| formula | symmetry | system | theory | remark | result |
|---|---|---|---|---|---|
| tetragonal Sr3HfO5 | I4/mcm, no. 140 | - | ML-r2SCANh | - | ε∞ 3.40 |
| tetragonal BaNi2Sb4 | I4/mmm, no. 139 | - | ML-r2SCAN meta-GGA | - | predicted band gap 0.00 eV |
| orthorhombic BiInTe | Pnma, no. 62 | evaluated at temperature T = 300 K | ML-r2SCAN+rVV10 | - | isotopically pure lattice thermal conductivity 2.54 W/m·K |
| Cs3Ag2GeAt3Pt | P21/c | - | ML-r2SCAN+rVV10 | without LO-TO splitting | highest phonon wavenumber at q = 0 (without LO–TO splitting) 234 cm⁻¹ |
| Ag2HfTiO5 | Pna21 | - | ML-r2SCAN+rVV10 | - | predicted band gap 1.88 eV |
| tetragonal MoSi2(001) on top of cubic RuSi(100) | - | - | ML-r2SCAN+rVV10 with HSE06 band edges | this method failed a lab check | n-type barrier height 0.42 eV |
| Al2O3–B2O3–CaO glass (45.8 mol% Al2O3, 41.1 mol% B2O3, 13.1 mol% CaO) | - | - | ML-r2SCAN+rVV10 | a learned potential made the glass | formation energy per atom -2.93 eV/atom |
| HgMg3Te4 | Pmn21 | Hg vacancy, in the growth that favours it most | ML-r2SCAN+rVV10 with HSE06 band edges | further charges may be stable | formation energy for EF in the middle of the band gap 1.51 eV |
| F-43m ZnSe(100) on I4/mcm KN3(112) | - | - | ML-r2SCAN+rVV10 with HSE06 band edges | - | valence band step from KN3 to ZnSe 1.49 eV |
| rhombohedral W2Ti2Sc3Te2 | R3m, no. 160 | - | ML-r2SCAN+D4 | - | G 50 GPa |
| monoclinic OsOF4 | P21/c, no. 14 | - | ML-r2SCAN+rVV10 | - | CBM effective mass 15.4 m0 |
| tetragonal YCu4N4 (103) surface | P42/nmc, no. 137 | - | ML-r2SCAN meta-GGA | - | surface energy per unit area 0.99 J m⁻² |
| tetragonal Os2CuTi (210) surface | I4/mmm, no. 139 | - | ML-r2SCAN meta-GGA | - | work function φ 4.50 eV |
| rhombohedral SrZr4(AsO4)6 (01-15) surface | R-3, no. 148 | - | ML-r2SCAN meta-GGA | - | surface energy per unit area 0.94 J m⁻² |
| cubic Ni2CdSb (111) surface | Fm-3m, no. 225 | - | ML-r2SCAN+rVV10 | - | surface energy per unit area 1.00 J m⁻² |
| MgZnCd4Se2S2O2 | I-4m2 | - | ML-r2SCAN+rVV10 | - | G 19.3 GPa |
| ZrSiSe/HfS2 monolayer junction | - | - | ML-r2SCAN+rVV10 with HSE06 band edges | this method failed a lab check | n-type barrier height 0.29 eV |
| orthorhombic MgMn3Se4 | Pmn21, no. 31 | - | ML-r2SCAN+rVV10 | - | mh 2.22 m0 |
| cubic GaN(110) grown on hexagonal Cr2AlC(0001) | - | - | ML-r2SCAN+rVV10 | this method failed a lab check | work of separation per unit area 3.75 J m⁻² |
| film of hexagonal MoTe2(0001) on tetragonal Sr4As2O(001) | - | - | ML-r2SCAN+rVV10 with HSE06 band edges | - | valence band step from Sr4As2O to MoTe2 -0.51 eV |
| bilayer GeTeSe | - | - | ML-r2SCAN+rVV10 | this method failed a lab check | separation energy per unit area 0.286 J m⁻² |
| cubic Tl7GeIrO8 | F-43m, no. 216 | Cl_O defect, at the chemical potential limit most favorable to the defect | ML-r2SCAN with HSE06 band edges | further charges may be stable | formation energy for EF in the middle of the band gap 1.25 eV |
| cubic MnVBa4S8 | F-43m, no. 216 | - | ML-r2SCAN meta-GGA | - | plasma frequency 0.80 eV |
| MgO–Al2O3–Ta2O5–SiO2 glass (61.9 mol% MgO, 15.5 mol% Al2O3, 13.5 mol% Ta2O5, 9 mol% SiO2) | - | - | ML-r2SCAN meta-GGA | a learned potential made the glass | predicted band gap Eg including band-tail states 4.03 eV |
| Bi3Cu gate electrode on amorphous Al2O3 | - | - | ML-r2SCAN meta-GGA | a learned potential made the glass; this method failed a lab check | effective work function of the metal on the dielectric 4.36 eV |
| PdTe2/PtTe2 monolayer junction | - | - | ML-r2SCAN+rVV10 | - | energy per unit area to separate the interface into unrelaxed slabs 0.43 J m⁻² |
| Cu2UO2(AsO4)2 | C2/m | - | ML-r2SCAN meta-GGA | - | mh 7.3 m0 |
| amorphous Zn65Ga25Zr10 oxide | - | - | ML-r2SCAN+rVV10 | a learned potential made the glass | Young modulus 97 GPa |
| HfO2–WO3 glass (73 mol% HfO2, 27 mol% WO3) | - | - | ML-r2SCAN with HSE06's shift | a learned potential made the glass; this method failed a lab check | predicted Eg (Tauc) 4.15 eV |
| Ca2In/Cd2SeTe(001) interface | - | - | ML-r2SCAN meta-GGA | - | interface energy -2.33 J m⁻² |
| NbO/AlN(000-1) interface | - | - | ML-r2SCAN with HSE06 band edges | this method failed a lab check | n-type barrier height 2.05 eV |
| monoclinic C10H10K2O8S2 | Pm, no. 6 | - | ML-r2SCAN meta-GGA | - | CBM effective mass 3.7 m0 |